Throughout this document, values are a machine-learned model's estimates of what the named functional would produce, not calculations or measurements. Some random noise has been added.

The short answer is that the ML-HSE06 pair binding energy (neutral charge states, negative if unbound) for substitutional Co on the Zn site next to Cr at an interstitial site in ZnTe is 2.0 eV.
Method: ML-HSE06; property: complex binding energy (sum of the two neutral formation energies minus that of the neutral pair); structure: one Cl atom in place of a host O atom as a nearest neighbour of interstitial Nb in HfSiO4; value: -0.8 eV.
The predicted dopant segregation energy (positive if the dopant prefers the semiconductor interior to every interface site) for one B atom in place of a host Ge atom at the plane of contact between Os (hcp) and Ge(111) (remark: an idealized interface), using ML-r2SCAN, is -0.34 eV.
Our ML-HSE06 estimate of the pair binding energy for Br at a site normally held by Ge and Ba at a site normally held by Si on neighbouring sites in SiGe (remark: all defects neutral) is 3.44 eV.
In ML-HSE06, the sequential binding energy (energy with which the preformed neutral cluster holds one further neutral interstitial) associated with an interstitial Al atom bound to the vacancy-dopant cluster N3V in Si (Fd-3m) is 2.70 eV.
System: interstitial C adjacent to the Y_Zr substitutional defect in HfZrO4 (Pc); functional: ML-HSE06; defect-pair binding energy (all species neutral, positive for attraction): 1.94 eV.
